1. amorphous Sb55La45 oxide: ML-r2SCAN (remark: a learned potential made the glass) ΔE_f -2.56 eV atom⁻¹
2. Sr6YRh(BO3)6 [R-3], chlorine at the oxygen position: ML-HSE06 (remark: further charges may be stable) (0/+) defect level above the top of the valence band 2.94 eV
3. La3MgSb5 (30-34) [P63/mcm]: ML-PBEsol E_vac − E_F 3.88 eV
4. Ta3Zn2CuPt6 [C2221]: ML-r2SCAN ħω_p 2.97 eV
5. I41md NbAs(001) on P4/nmm BaZrN2(001): ML-r2SCAN+rVV10 with HSE06 band edges (remark: this method failed a lab check) n-SBH 0.03 eV
6. melt-quenched amorphous Ge50Te24As17Se9: ML-r2SCAN with HSE06's shift (remark: a learned potential made the glass; this method failed a lab check) estimated optical band gap (Tauc) 0.41 eV
7. Y5WS4 (210) [I4/m]: ML-r2SCAN E_vac − E_F 2.79 eV
8. LaCo3 [Pm-3m]: ML-r2SCAN shear modulus of elasticity 23.8 GPa
9. Ti6Co2IrC2 [P-3m1]: ML-r2SCAN bulk modulus 178 GPa
10. P63/mmc WSe2(0001) on Pbcm TlF(100): ML-r2SCAN+rVV10 (remark: this method failed a lab check) work of separation W_sep 0.30 J m⁻²
11. C14H13N3 [P-1]: ML-r2SCAN m_e* 5.8 m_0
12. amorphous Pt60Ag40 oxide: ML-r2SCAN+rVV10 (remark: a learned potential made the glass) elastic modulus 68 GPa
13. SrSc4 [I4/mmm]: ML-r2SCAN bulk modulus 36.8 GPa
14. AgCrHfS4 [Imma]: ML-HSE06 with spin-orbit coupling where it matters, averaged at 300 K, over all directions HSE06 mean hole effective mass m_h* 0.77 m_0
15. Ir3Be2Al [P-3m1]: ML-r2SCAN estimated energy band gap 0.00 eV
16. In0.3125Ga0.6875As0.75Sb0.25/In0.1875Ga0.8125P0.125Sb0.875 on In0.3125Al0.6875As(001): ML-HSE06 + SOC (remark: this method failed a lab check) CBO (In0.1875Ga0.8125P0.125Sb0.875 relative to In0.3125Ga0.6875As0.75Sb0.25) 0.50 eV
17. AgTcCl5 [P-1]: ML-r2SCAN+rVV10 formation enthalpy -0.91 eV atom⁻¹
18. Hf3Co4Ni2Ru3Pt9 [P-4m2]: ML-r2SCAN estimated energy band gap 0.00 eV
19. Tm4La3S3 (001) [P4mm]: ML-r2SCAN surface energy per unit area 0.80 J m⁻²
20. La5O4(SO3)2Br3 [C2/m]: ML-HSE06 estimated energy band gap 5.06 eV
21. amorphous Zr85Ba8Co7 oxide: ML-r2SCAN with HSE06's shift (remark: a learned potential made the glass; this method failed a lab check) estimated optical band gap (Tauc) 4.73 eV
22. Al0.1875Ga0.8125N/In0.1875Al0.625Ga0.1875N on In0.0625Al0.9375N(0001): ML-HSE06 + SOC (remark: this method failed a lab check) VBO (Al0.1875Ga0.8125N relative to In0.1875Al0.625Ga0.1875N) 0.04 eV
23. Rb5Pu3Cl12 [P-62m]: ML-r2SCAN+U+rVV10 formation enthalpy -2.41 eV atom⁻¹
24. Cu4Au5 [I4/mmm], Cu_Au + Au_Cu antisite pair, charge: 0: ML-r2SCAN energy cost of swapping two nearby atoms 0.12 eV